Task: estimate the ML-r2SCAN result for monoclinic Al11CuSr (C2/m).
Answer: lowest-energy plasmon 14.8 eV

Task: estimate the ML-r2SCAN shifted to the HSE06 gap result for Y2As4O9 (P-1).
Answer: α_direct at λ = 589 nm 0.0 per μm

Task: estimate the ML-r2SCAN result for cubic Al7BiGa24N32 (F23).
Answer: density 5.80 g/cm^3

Q: What does ML-r2SCAN+rVV10 give for KAgGa2Te4 (I-4)?
A: The effective hole mass along the crystallographic c axis is 0.35 m_e.

Task: estimate the ML-r2SCAN+rVV10 result for orthorhombic Ge2S6Si (Fdd2).
Answer: electron effective mass m_n* (density of states) 2.22 m_e

Q: What does ML-r2SCAN give for Hf2ZrSi4 (I4/mmm)?
A: The width of the energy range where the principal components of Re ε differ in sign is 0.000 eV.

Task: estimate the ML-r2SCAN result for monoclinic OPSbSc3 (P21/m).
Answer: lowest unscreened intraband plasma energy over electric-field directions 1.51 eV

Task: estimate the ML-r2SCAN result for rhombohedral AgCu3Li2 (R-3m).
Answer: reflectivity at 633 nm 76.9 %